Predictions of a model fitted to DFT for possibly hypothetical materials.

Al2CoLu3O9 (P-3m1) was studied in ML-r²SCAN+U, where its hole mass equals 4 m0.

Within ML-DFT-r2SCAN, a (010) slab of PdAg4Sc6O13 (Pna21) (from the bulk band edges) is found to have an ionization energy of 5.6 eV.